Values estimated by a neural network (not calculations):

ML-PBEsol+U run on LaRhSnO6 [P312, No. 149] finished: thin-film piezo coefficient e31f (max.) = 0.7 C m⁻²
ML-DFT (r2SCAN) run on Be24AsC9N3 [P1] finished: thin-film piezo coefficient e31f (max.) = 0.5 C m⁻²
ML-r2SCAN+U and HSE06 run on Ba3Ga2HfO9 [C2, No. 5] finished: thin-film piezo coefficient e31f (max.) = 0.7 C m⁻²
ML-r2SCAN+U run on Mg4Cd2Mo9O24 [P1, No. 1] finished: thin-film piezo coefficient e31f (max.) = 0.5 C m⁻²
ML-r2SCAN+rVV10 and r2SCAN run on CaYAsTe [R3m, No. 160] finished: thin-film piezo coefficient e31f (max.) = 0.11 C m⁻²
ML-DFT (r2SCAN) run on Cu6CaWS8 [F-43m, No. 216] finished: thin-film piezo coefficient e31f (max.) = 0.18 C m⁻²
ML-DFT (r2SCAN) run on CaLaGa3S7 [P21, No. 4] finished: thin-film piezo coefficient e31f (max.) = 0.6 C m⁻²
ML-r2SCAN+U and HSE06 run on P9S8 [P1, No. 1] finished: thin-film piezo coefficient e31f (max.) = 0.08 C m⁻²
ML-DFT (r2SCAN) run on Zr4Se5N2 [I4cm, No. 108] finished: thin-film piezo coefficient e31f (max.) = 0.18 C m⁻²
ML-DFT (r2SCAN) run on Cu2SiP2 [I-42d, No. 122] finished: thin-film piezo coefficient e31f (max.) = 0.32 C m⁻²
ML-DFT (r2SCAN) run on TeSe7O16 [R3m, No. 160] finished: thin-film piezo coefficient e31f (max.) = 0.5 C m⁻²
ML-DFT (r2SCAN) run on Ag2GeMnS4 [Pmn21, No. 31] finished: thin-film piezo coefficient e31f (max.) = 0.4 C m⁻²
ML-DFT (r2SCAN) run on NdCo3(BO3)4 [R32, No. 155] finished: thin-film piezo coefficient e31f (max.) = 1.5 C m⁻²
ML-DFT (r2SCAN) run on MgSnAsP [I212121, No. 24] finished: thin-film piezo coefficient e31f (max.) = 0.10 C m⁻²
ML-r2SCAN and HSE06 run on BaSrHo2Mg3Cu3O11 [R3m, No. 160] finished: thin-film piezo coefficient e31f (max.) = 0.4 C m⁻²
ML-r2SCAN+rVV10 and PBEsol+U run on ZnMnBi4S8 [Cm, No. 8] finished: thin-film piezo coefficient e31f (max.) = 0.9 C m⁻²
ML-r2SCAN+rVV10 and r2SCAN run on MgZnTe2 [Cm, No. 8] finished: thin-film piezo coefficient e31f (max.) = 0.07 C m⁻²
ML-r2SCAN+rVV10 and r2SCAN run on KNa2Sc3Ge3S12 [I-4c2] finished: thin-film piezo coefficient e31f (max.) = 0.33 C m⁻²
ML-DFT (r2SCAN) run on Mg2Ga2SiO7 [P21, No. 4] finished: thin-film piezo coefficient e31f (max.) = 0.5 C m⁻²
ML-DFT (r2SCAN) run on CaSi6N8 [Imm2, No. 44] finished: thin-film piezo coefficient e31f (max.) = 1.1 C m⁻²
ML-DFT (r2SCAN) run on Ni2GaO2N [Cmc21, No. 36] finished: thin-film piezo coefficient e31f (max.) = 0.9 C m⁻²
ML-DFT (r2SCAN) run on NdGa3(AlO3)4 [R32, No. 155] finished: thin-film piezo coefficient e31f (max.) = 1.2 C m⁻²
ML-r2SCAN+U and HSE06 run on InGaCoF6 [P312, No. 149] finished: thin-film piezo coefficient e31f (max.) = 0.13 C m⁻²
ML-r2SCAN+rVV10 and r2SCAN run on FeTa2Te6 [Cm, No. 8] finished: thin-film piezo coefficient e31f (max.) = 0.5 C m⁻²
ML-PBEsol+U run on NbVMo2Pt2O12 [P312] finished: thin-film piezo coefficient e31f (max.) = 1.1 C m⁻²
ML-r2SCAN+rVV10 and r2SCAN run on SrAu2SiS4 [I222, No. 23] finished: thin-film piezo coefficient e31f (max.) = 0.8 C m⁻²
ML-r2SCAN and HSE06 run on Na3Al(CO3)3 [Ama2] finished: thin-film piezo coefficient e31f (max.) = 0.36 C m⁻²
ML-r2SCAN+U and HSE06 run on Cu2Mn2O7 [Fdd2, No. 43] finished: thin-film piezo coefficient e31f (max.) = 0.4 C m⁻²
ML-DFT (r2SCAN) run on NaAsSe2 [Cc, No. 9] finished: thin-film piezo coefficient e31f (max.) = 0.20 C m⁻²
ML-r2SCAN+rVV10 and r2SCAN run on Ca4BiSbO [I4mm, No. 107] finished: thin-film piezo coefficient e31f (max.) = 0.6 C m⁻²
ML-DFT (r2SCAN) run on CaGeAsP [Cc] finished: thin-film piezo coefficient e31f (max.) = 1.8 C m⁻²
ML-r2SCAN and HSE06 run on Mg2ZrF8 [I222] finished: thin-film piezo coefficient e31f (max.) = 0.17 C m⁻²